Source of all values: a machine-learned model estimating the named method's output, not calculations or measurements. Some random noise has been added.

Property: best-site segregation energy; system: interstitial H at the interface that Si(111) forms with VN (remark: an idealized interface); ML-estimated r2SCAN value: -0.6 eV.
The ML-estimated r2SCAN result for the interface segregation energy (lowest-energy interface site minus semiconductor bulk site) of the Mg-on-Si substitution located at the SiGe(001)/VRh3 (relaxed from COD 1523066) boundary (remark: an idealized interface) is about -2.0 eV.
What does ML-estimated r2SCAN give for the segregation energy per dopant atom of the Zr interstitial at the interface that Si(110) forms with Ti3Pt5 (remark: an idealized interface)? -3.1 eV.
For one Mg atom in place of a host Si atom where Hf4CuSi4 meets Si(110) (remark: an idealized interface), ML-estimated r2SCAN gives the segregation energy per atom (most stable interface position minus a position inside the semiconductor) as about -2.7 eV.
The ML-estimated r2SCAN functional places the dopant segregation energy (best interface site relative to the semiconductor interior, negative if the interface is preferred) for the S-on-Si substitution sitting between the C49-TiSi2 film and the SiGe(001) surface (remark: an idealized interface) at -3.15 eV.
For substitutional In on the Si site at the junction of WNi4 and Si(001) (remark: an idealized interface), the ML-estimated r2SCAN segregation energy (dopant energy at the best interface site minus that inside the semiconductor) is about -1.4 eV.
